{"formula": "Cd(0001) in contact with delafossite-structured CuAlO₂(01−12)", "xc": "ML-r2SCAN+rVV10 with HSE06 band edges", "n-type barrier height [eV]": 1.32}
{"formula": "Cu₃Au(111) in contact with scheelite-structured BaWO₄(101)", "xc": "ML-r2SCAN+rVV10 with HSE06 band edges", "n-type barrier height [eV]": 3.02}
{"formula": "Hf(0001) in contact with monazite-structured LaPO₄(010)", "xc": "ML-r2SCAN+rVV10 with HSE06 band edges", "n-type barrier height [eV]": 2.64}
{"formula": "Rh(001) in contact with scheelite-structured HfGeO₄(001)", "xc": "ML-r2SCAN+rVV10 with HSE06 band edges", "n-type barrier height [eV]": 2.39}
{"formula": "Cr(110) in contact with Zr-terminated orthorhombic perovskite-structured CaZrO₃(010)", "xc": "ML-r2SCAN+rVV10 with HSE06 band edges", "n-type barrier height [eV]": 1.64}
{"formula": "Rh(001) on KMgF3(110) (cubic perovskite structure)", "xc": "ML-r2SCAN+rVV10 with HSE06 band edges", "n-type barrier height [eV]": 3.84}
{"formula": "Fe(110) in contact with Ga₂O₃(100) (β-gallia type)", "xc": "ML-r2SCAN+rVV10 with HSE06 band edges", "n-type barrier height [eV]": 0.34}
{"formula": "Ru(0001) in contact with ZrO2-terminated cubic perovskite-structured BaZrO₃(001)", "xc": "ML-r2SCAN+rVV10 with HSE06 band edges", "n-type barrier height [eV]": 1.79}
{"formula": "Pt(001) in contact with scheelite-structured SrMoO₄(112)", "xc": "ML-r2SCAN+rVV10 with HSE06 band edges", "n-type barrier height [eV]": 1.82}
{"formula": "Ni(001) in contact with monazite-structured LaPO₄(010)", "xc": "ML-r2SCAN+rVV10 with HSE06 band edges", "n-type barrier height [eV]": 3.55}
{"formula": "Mo(110) in contact with fluorite-structured ThO₂(111)", "xc": "ML-r2SCAN+rVV10 with HSE06 band edges", "n-type barrier height [eV]": 1.90}
{"formula": "Ba(110) in contact with B-type pentoxide-structured Nb₂O₅(100)", "xc": "ML-r2SCAN+rVV10 with HSE06 band edges", "n-type barrier height [eV]": 0.24}
{"formula": "NiAl(110) in contact with rock salt-structured LiF(001)", "xc": "ML-r2SCAN+rVV10 with HSE06 band edges", "n-type barrier height [eV]": 5.70}
{"formula": "Zr(0001) in contact with β-NaFeO2-structured MgSiN₂(100)", "xc": "ML-r2SCAN+rVV10 with HSE06 band edges", "n-type barrier height [eV]": 2.48}
{"formula": "Pt(001) in contact with TiO₂(110) (rutile type)", "xc": "ML-r2SCAN+rVV10 with HSE06 band edges", "n-type barrier height [eV]": 0.69}
{"formula": "CuAu(101) in contact with K2NiF4-structured Sr₂TiO₄(001)", "xc": "ML-r2SCAN+rVV10 with HSE06 band edges", "n-type barrier height [eV]": 1.23}
{"formula": "Ag(001) in contact with ilmenite-structured MgTiO₃(10−14)", "xc": "ML-r2SCAN+rVV10 with HSE06 band edges", "n-type barrier height [eV]": 1.08}
{"formula": "Pb(001) in contact with bismite-structured Bi₂O₃(010)", "xc": "ML-r2SCAN+rVV10 with HSE06 band edges", "n-type barrier height [eV]": 1.12}
{"formula": "Rh(001) in contact with valentinite-structured Sb₂O₃(100)", "xc": "ML-r2SCAN+rVV10 with HSE06 band edges", "n-type barrier height [eV]": 1.60}
{"formula": "Mg(0001) in contact with ilmenite-structured MgTiO₃(0001)", "xc": "ML-r2SCAN+rVV10 with HSE06 band edges", "n-type barrier height [eV]": 0.60}
{"formula": "Ir(111) in contact with monazite-structured LaPO₄(001)", "xc": "ML-r2SCAN+rVV10 with HSE06 band edges", "n-type barrier height [eV]": 3.91}
{"formula": "V(110) on MoO3(100) (molybdite structure)", "xc": "ML-r2SCAN+rVV10 with HSE06 band edges", "n-type barrier height [eV]": 0.35}
{"formula": "Zn(0001) in contact with ZrO2-terminated cubic perovskite-structured BaZrO₃(001)", "xc": "ML-r2SCAN+rVV10 with HSE06 band edges", "n-type barrier height [eV]": 1.59}
{"formula": "Rh(111) on CaCO3(10−14) (calcite structure)", "xc": "ML-r2SCAN+rVV10 with HSE06 band edges", "n-type barrier height [eV]": 3.99}